MnSiO<sub>3</sub> clinopyroxene, (010) facet, from the bulk band edges
functional: ML-HSE06
ionization potential: 6.62 eV

RePt<sub>2</sub> (space group P6<sub>3</sub>/mmc, No. 194), (10-10) facet
functional: ML-r2SCAN
surface energy per unit area: 2.18 J/m^2

Si/Si<sub>1−x</sub>Ge<sub>x</sub> (x = 0.84375) heterojunction (substrate: Si(001))
functional: ML-HSE06 + spin-orbit coupling
remark: this method failed a lab check
E<sub>v</sub>(Si) - E<sub>v</sub>(Si<sub>0.15625</sub>Ge<sub>0.84375</sub>): -0.88 eV

amorphous Ca55Si45 oxynitride with 21% N
functional: ML-r2SCAN with HSE06's shift
remark: a learned potential made the glass; this method failed a lab check
estimated band gap energy by the Tauc method: 4.99 eV